Surrogate-model predictions

surrogate r²SCAN+rVV10 predicts that a film of Os(0001) on brookite-structured TiO2(001) (remark: this method failed a lab check: a work of adhesion's change between two substrates) has an ideal work of separation (W_sep) of 1.48 J m-2.

surrogate r²SCAN+rVV10 predicts that tetragonal Zr2Si(001)/cubic LaTe(100) has a separation work of 1.78 J m-2.

surrogate r²SCAN+rVV10 gives face-centered cubic Au(111)/D88 Ti5Si3(10-10) a separation work of 3.72 J m-2.

surrogate r²SCAN+rVV10 predicts that rhombohedral NaHF2(01-12)/rhombohedral MgAl2Se4(0001) has a separation work of 0.21 J m-2.

surrogate r²SCAN+rVV10 predicts that a film of Ca(001) on KBr(110) (remark: this method failed a lab check: a work of adhesion's change between two substrates) has an ideal work of separation (W_sep) of 0.37 J m-2.

surrogate r²SCAN+rVV10 predicts that full-Heusler Co2FeAl(100)/tetragonal FePt(100) has a separation work of 4.59 J m-2.

surrogate r²SCAN+rVV10 gives cubic NiAl(110)/TiAl3-type NbGa3(001) a separation work of 2.95 J m-2.

surrogate r²SCAN+rVV10 gives hexagonal LaGa2(0001)/cubic SrS(100) (remark: this method failed a lab check: work of separation) a separation work of 0.73 J m-2.